{"formula": "CdGe2O5", "sg": "P-1", "case": "(01-1) surface, from the bulk band edges", "xc": "ML-r²SCAN", "ionization potential (IP) [eV]": 7.73}
{"formula": "Ca3Ge2P4", "sg": "P21/c", "case": "C on P's site, in the growth that favours it most", "xc": "ML-r2SCAN with HSE06 band edges", "remark": "further charges may be stable", "formation energy with the Fermi level at midgap [eV]": 2.27}
{"formula": "C14H14CdLi2O5", "sg": "P-1", "xc": "ML-r2SCAN+rVV10", "hole effective mass mp* [m0]": 9.2}
{"formula": "In0.5625Ga0.4375As0.3125P0.6875/In0.75Ga0.25As0.0625P0.9375 on GaAs(110)", "xc": "ML-HSE06+SOC", "remark": "this method failed a lab check", "hole barrier from In₀.₅₆₂₅Ga₀.₄₃₇₅As₀.₃₁₂₅P₀.₆₈₇₅ into In₀.₇₅Ga₀.₂₅As₀.₀₆₂₅P₀.₉₃₇₅ [eV]": 0.10}
{"formula": "AlSc on top of amorphous HfO₂", "xc": "ML-r²SCAN", "remark": "a learned potential made the glass; this method failed a lab check", "metal gate effective work function [eV]": 3.39}
{"formula": "PbHf0.75Sn0.25O3/YLuO3 on LaInO3(001)", "xc": "an ML model of a dielectric-dependent hybrid+SOC", "remark": "this method failed a lab check", "hole barrier from PbHf₀.₇₅Sn₀.₂₅O₃ into YLuO₃ [eV]": 0.14}
{"formula": "tetragonal Mg₅TeS₄", "sg": "I4/mmm, No. 139", "case": "S and Te on each other's sites, charge: 0", "xc": "ML-r²SCAN", "E_f (close antisite pair) [eV]": -0.37}
{"formula": "tetragonal CeCd(AsO₄)₂", "sg": "I4̄m2, No. 119", "case": "at 300 K", "xc": "ML-r²SCAN", "κ_lat without phonon-isotope scattering [W m-1 K-1]": 3.6}